Estimates for ideal, clean interfaces

Task: estimate the surrogate r²SCAN+rVV10 result for TiSi₂(001) [Cmcm] grown on CuInSe₂(101) (remark: this method failed a lab check: work of separation).
Answer: work of separation 1.34 J/m²

Q: What does surrogate r²SCAN+rVV10 give for YGa₂(101̄1) grown on MnO₂(110) (remark: this method failed a lab check: work of separation)?
A: The work of separation is 2.54 J/m².